Within an ML model of a learned potential, a-Ge-Se-Si-Te (25 at.% Se, 20 at.% Si and 18 at.% Te, balance Ge) is found to have a density of 4.36 g/cm³.